Estimates, from a fitted model

For each compound: ML-estimated band-gap energy [electron volts]; ML-estimated thermal conductivity k [W/m·K]; ML-estimated ΔH_f [eV atom⁻¹]; ML-estimated coefficient of linear thermal expansion [ppm/K]; ML-estimated bulk modulus [GPa]
LiFeP2O6.3N0.7: 2.9 2.61 -2.18 11.8 65
KSe2Sm: 3.0 2.55 -1.99 16.6 37.8
Gd0.01Bi0.99S2: 1.1 1.13 -0.31 14.0 35.2
Sc0.92In0.08AgS2: 1.9 0.98 -1.34 13.4 71
Cd3Cs3S12Y5: 3.1 1.43 -1.86 13.6 43.3
Tl2NiC4N3.6P0.4: 2.8 1.76 0.27 18.7 23.8
rhombohedral Nd0.53Sb1.47Te3 (R-3m, no. 166): 0.33 0.89 -0.50 16.3 40.0
Ba2Ca6CdSb2As4: 1.3 0.98 -1.17 14.7 39.2
Mg2Nd3Sb2.2P0.8O14: 4.6 2.15 -2.91 8.5 148
Cl16Gd3PbSc: 4.4 0.87 -2.23 19.8 27.1
Ba3Gd2(PO4)4: 6.7 2.07 -3.31 11.3 85
As2Cs2S5Sr: 2.5 0.67 -1.11 25.6 18.1
RuSi0.67Ge0.33: 0.25 6.9 -0.56 9.0 199
monoclinic C2Tl0.15H2.85O2 (P2_1/c, no. 14): 3.5 2.06 -0.58 29.0 12.5
C2FeP2S2: 1.8 7.1 0.09 14.5 30.9
trigonal Li3Sb2Sm (P-3m1, no. 164): 0.50 2.25 -0.91 18.7 43.8